Surrogate-model predictions

Q: What does surrogate HSE06 give for Re on Al's site next to interstitial Ni in wurtzite AlN?
A: The binding energy (positive if they attract) (Re_Al(+1) + Ni_i(0) → Re_Al–Ni_i(+1)) is 0.68 eV.

Task: estimate the ML-estimated HSE06 result for a Bi_C substitution next to substitutional bromine on the carbon sublattice in 4H-SiC (space group P63mc).
Answer: binding energy of the complex formed via Bi_C(-1) + Br_C(-1) → Bi_C–Br_C(-2) 0.15 eV

Task: estimate the ML-estimated HSE06 result for the nearest-neighbour pair of F on the O sublattice and N on the O sublattice in wurtzite ZnO.
Answer: binding energy, neutral complex from neutral partners 1.72 eV

Q: What does ML-estimated HSE06 give for a single Si vacancy and one C atom in an interstitial position on neighbouring sites in diamond cubic Si (space group Fd-3m)?
A: The binding energy (positive if they attract) (Fermi level at the conduction band's bottom) is 2.72 eV.

Q: What does ML-estimated HSE06 give for Zr on Si's site next to interstitial O in β-Si3N4 (space group P63/m)?
A: The binding energy evaluated at the valence band's top is 0.88 eV.

Q: What does ML-HSE06 give for La at a site normally held by Zr paired with Zn on the Zr sublattice at nearest-neighbour distance in monoclinic ZrO2?
A: The neutral-state association energy is 1.44 eV.

Q: What does ML-estimated HSE06 give for O at an interstitial site as a nearest neighbour of the Be interstitial in monoclinic HfO2 (space group P21/c)?
A: The binding energy for Be_i(0) + O_i(-2) → Be_i–O_i(-2) is 0.43 eV.

Q: What does ML-predicted HSE06 give for the N_Ge-Sb_Ge pair in zinc-blende SiGe (space group F-43m) (an ordered alloy)?
A: The binding energy with the Fermi level at mid-gap is 0.53 eV.